Learned estimates of DFT results for materials that may not exist (not first-principles results).

Formula & Functional & Remark & Valence offset (film less substrate) [eV] \\
\hline
tetragonal BiOBr(001) grown on cubic CdTe(111)B & ML-r2SCAN+rVV10 with HSE06 band edges & - & -2.77 \\
tetragonal AuI(001) grown on rhombohedral KLaO$_2$(10$\bar{1}$4) & ML-r2SCAN+rVV10 with HSE06 band edges & - & 0.13 \\
monoclinic Cs$_2$PaF$_7$(001) grown on cubic BeS(111)B & ML-r2SCAN+rVV10 with HSE06 band edges & - & -4.10 \\
Fddd BaAu2P4(011) on P63/mmc MoTe2(0001) & ML-r2SCAN+rVV10 with HSE06 band edges & - & 0.44 \\
orthorhombic Sr$_3$As$_4$(010) grown on zinc-blende AlSb(110) & ML-r2SCAN+rVV10 with HSE06 band edges & - & -0.09 \\
cubic NaF(100) grown on scheelite-type ZrGeO$_4$(001) & ML-r2SCAN+rVV10 with HSE06 band edges & - & -1.51 \\
R3m MoS2(0001) on Pnnm FeAs2(010) & ML-r2SCAN+rVV10 with HSE06 band edges & - & 0.26 \\
P4/nmm Ba2OTe(001) on Fd-3m Ge(110) & ML-r2SCAN+rVV10 with HSE06 band edges & - & -1.30 \\
tetragonal CuBSe$_2$(101) grown on cubic HfO$_2$(111) & ML-r2SCAN+rVV10 with HSE06 band edges & - & 3.11 \\
cubic Gd$_3$Ga$_5$O$_{12}$(110) grown on hexagonal GaN(10$\bar{1}$0) & ML-r2SCAN+rVV10 with HSE06 band edges & 4f levels left out & -1.52 \\
tetragonal Zr$_3$GeO$_8$(001) grown on rhombohedral RbLuSe$_2$(10$\bar{1}$4) & ML-r2SCAN+rVV10 with HSE06 band edges & - & -3.31 \\
hexagonal YCuO$_2$(11$\bar{2}$0) grown on tetragonal SrHCl(001) & ML-r2SCAN+rVV10 with HSE06 band edges & - & 1.56 \\
cubic CdTe(111)A grown on hexagonal MoS$_2$(0001), coincidence cell 2 & ML-r2SCAN+rVV10 with HSE06 band edges & - & 0.71 \\
Fm-3m K2Pt(110) on R-3m CaCN2(11-20) & ML-r2SCAN+rVV10 with HSE06 band edges & - & 1.14 \\
rhombohedral BaGeF$_6$(10$\bar{1}$0) grown on cubic ScF$_3$(110), coincidence cell 3 & ML-r2SCAN+rVV10 with HSE06 band edges & - & 0.42 \\
rhombohedral CaCN$_2$(01$\bar{1}$2) grown on stannite Ag$_2$ZnSnS$_4$(001) & ML-r2SCAN+rVV10 with HSE06 band edges & - & -0.67 \\